Rough figures, taken from calculations and perturbed at random

We ran approximate HSE06 on the Sc_Hf substitutional defect in the first coordination shell of the Si-on-Hf substitution in HfO2 (Pca21) (remark: the host may rearrange around Sc_Hf–Si_Hf(+1)) and found that its energy of the +1/0 transition above the valence band top is 0.63 eV.